At the ML-DFT-r2SCAN level, HfCoBi3P3Rh4Au [R3m] shows a shear modulus μ of 40.5 GPa.
At the ML-DFT-r2SCAN level, NiRhZr2 [Cm] shows a shear modulus μ of 37.9 GPa.
At the ML-DFT-r2SCAN level, Mg3Ga6Sb3Mo4 [P3m1] shows a shear modulus μ of 53 GPa.
According to ML-DFT-r2SCAN, Nb3N [Pmmn] has a shear modulus μ of 93 GPa.
According to ML-DFT-r2SCAN, CaZnOSe [Pca2_1] has a shear modulus μ of 29.8 GPa.
At the ML-r2SCAN+rVV10 level, Hf3Ir [I-42m] shows a shear modulus μ of 31.1 GPa.
At the ML-DFT-r2SCAN level, Y6HfZn10NiPd [Amm2] shows a shear modulus μ of 37.3 GPa.
At the ML-DFT-r2SCAN level, CuV4Cr5 [P4/mmm] shows a shear modulus μ of 60 GPa.
At the ML-r2SCAN+rVV10 level, C14H24N2O16S2 [P-1] shows a shear modulus μ of 8.8 GPa.
At the ML-r2SCAN+rVV10 level, NaSrSiO3(OH) [P-1] shows a shear modulus μ of 39.8 GPa.
At the ML-r2SCAN+rVV10 level, Bi2PN [P-62m] shows a shear modulus μ of 22.1 GPa.
At the ML-DFT-r2SCAN level, HgNiTeO6 [P21] shows a shear modulus μ of 43.5 GPa.